Surrogate-model predictions

According to estimated HSE, the Ge-I pair (GeGa–IO) in monoclinic gallium sesquioxide has a pair binding energy for Ge_Ga^• + I_O^••• ⇌ (Ge_Ga–I_O)^•••• (positive = bound) of -1.36 eV.

At the estimated HSE level, the B-Hf pair (BBe–HfBe) in wurtzite beryllium monoxide (P6_3mc) shows a pair binding energy for B_Be′′′ + Hf_Be^× ⇌ (B_Be–Hf_Be)′′′ (positive = bound) of 3.2 eV.

At the surrogate HSE level, the P-S pair (PC–SSi) in 4H-carborundum shows a pair binding energy for P_C^• + S_Si^× ⇌ (P_C–S_Si)^• (positive = bound) of 1.03 eV.

According to surrogate HSE, Mg on Y's site next to Na on Y's site in cubic Y2O3 (Ia-3) has a pair binding energy for Mg_Y′ + Na_Y′ ⇌ (Mg_Y–Na_Y)′′ (positive = bound) of 0.31 eV.

At the ML-predicted HSE level, the I-Mn pair (IO–MnZr) in zircon (ZrSiO4) shows a pair binding energy for I_O^• + Mn_Zr^• ⇌ (I_O–Mn_Zr)^•• (positive = bound) of 0.63 eV.

At the estimated HSE level, K on Zn's site next to Te on S's site in zinc-blende ZnS shows a pair binding energy for K_Zn^• + Te_S^• ⇌ (K_Zn–Te_S)^•• (positive = bound) of 1.27 eV.

According to ML-estimated HSE, interstitial Mn next to interstitial O in diamond cubic Si (Fd-3m) has a pair binding energy for Mn_i^• + O_i^× ⇌ (Mn_i–O_i)^• (positive = bound) of 0.83 eV.

According to ML-predicted HSE, Si on Te's site next to interstitial Be in zinc-blende CdTe (F-43m) has a pair binding energy for neutral pair from neutral constituents (positive = bound) of 3.42 eV.

At the ML-predicted HSE level, the In-La pair (InZr–LaZr) in baddeleyite (zirconium(IV) oxide) shows a pair binding energy for In_Zr^× + La_Zr^× ⇌ (In_Zr–La_Zr)^× (positive = bound) of 1.27 eV.

At the ML-HSE level, Fe on Hf's site next to W on Hf's site in monoclinic HfO2 (P21/c) shows a pair binding energy for Fe_Hf′′ + W_Hf^• ⇌ (Fe_Hf–W_Hf)′ (positive = bound) of 0.64 eV.

At the estimated HSE level, the Al-B pair (AlGa–BIn) in CuAu-I ordered InGaAs2 (P-4m2) (ordered alloy structure) shows a pair binding energy for neutral pair from neutral constituents (positive = bound) of 0.01 eV.

At the ML-estimated HSE level, the Li-Ni pair (Li_i–Ni_i) in magnesium monoxide shows a pair binding energy for EF = Ev + Eg/2 (positive = bound) of -0.34 eV.